Rough figures, taken from calculations and perturbed at random.

The binding energy (positive if they attract) (Fermi level at mid-gap) that approximate DFT-HSE06 assigns to a substitutional aluminum impurity at the titanium site complexed with a substitutional yttrium impurity at the titanium site in anatase (TiO$_{2}$) is 0.35 eV.
At the approximate DFT-r2SCAN level, the binding energy (positive if they attract) (Al_Si(0) + Al_Si(0) → Al_Si–Al_Si(0)) for a substitutional aluminum impurity at the silicon site complexed with a substitutional aluminum impurity at the silicon site in HfSiO$_{4}$ (I4$_{1}$/amd) is 0.00 eV.
[approximate DFT-r2SCAN] The binding energy (positive if they attract) (Si_C(0) + v_C(-2) → Si_C–v_C(-2)) for a silicon-vacancy complex in diamond (C) is about 8.01 eV.
Method: approximate DFT-r2SCAN; property: binding energy (positive if they attract) (Ta_Zr(+1) + v_Zr(-1) → Ta_Zr–v_Zr(0)); structure: a substitutional tantalum impurity at the zirconium site complexed with a zirconium vacancy in monoclinic ZrO$_{2}$ (remark: the host may rearrange around Ta_Zr–v_Zr(0); the host may rearrange around v_Zr(-1); v_Zr can rearrange into a lower defect); value: 0.61 eV.
In the approximate DFT-r2SCAN description of a substitutional sulfur impurity at the nitrogen site complexed with interstitial nitrogen in AlN, the binding energy (positive if they attract) (S_N(+1) + N_i(-1) → S_N–N_i(0)) is about 0.7 eV.
Approximate DFT-HSE06 binding energy (positive if they attract) (Fermi level at the conduction band's bottom) for Cl on Se's site next to Cl on Se's site in 2H-WSe2 (P63/mmc): about 0.64 eV.
The approximate DFT-HSE06 functional places the binding energy (positive if they attract) (N_i(-1) + O_i(0) → N_i–O_i(-1)) for interstitial N next to interstitial O in diamond cubic Si (Fd-3m) at 1.34 eV.
The approximate DFT-HSE06 prediction for the binding energy (positive if they attract) (Ca_Hf(-2) + In_Hf(-1) → Ca_Hf–In_Hf(-3)) of Ca on Hf's site next to In on Hf's site in monoclinic HfO2 (P21/c) is about 0.0 eV.
For Sc on Hf's site next to Ti on Hf's site in HfO2 (Pca21), the approximate DFT-HSE06 binding energy (positive if they attract) (Fermi level at mid-gap) is 0.4 eV.
Note that the approximate DFT-HSE06 binding energy (positive if they attract) (Fermi level at the valence band's top) for a substitutional germanium impurity at the silicon site complexed with a silicon vacancy in β-Si$_{3}$N$_{4}$ (remark: Ge_Si–v_Si can rearrange into a lower defect; v_Si can rearrange into a lower defect) is about 0.33 eV.
Estimated binding energy (positive if they attract) (v_Al(-3) + v_N(+1) → v_Al–v_N(-2)) for an aluminum–nitrogen divacancy in AlN (remark: v_Al can rearrange into a lower defect) (approximate PBE0): about 3.33 eV.
For an aluminum vacancy complexed with an interstitial hydrogen atom in AlAs (remark: v_Al–H_i can rearrange into a lower defect; v_Al can rearrange into a lower defect), the binding energy (positive if they attract) (Fermi level at mid-gap) at the approximate DFT-HSE06 level of theory is about 2.2 eV.
The predicted binding energy (positive if they attract) (Fermi level at the conduction band's bottom) for a substitutional silicon impurity at the gallium site complexed with a substitutional zirconium impurity at the gallium site in beta-Ga$_{2}$O$_{3}$, using approximate DFT-HSE06, is -0.19 eV.
